Estimates for ideal, clean interfaces

[ML-r²SCAN+rVV10] Pmmn TaNi3(001) on Im-3m Mo(110): work of separation = 4.9 J/m²
[ML-r²SCAN+rVV10] film of IrO2(110) on YCuS2(100) (remark: this method failed a lab check: work of separation): work of separation = 2.42 J/m²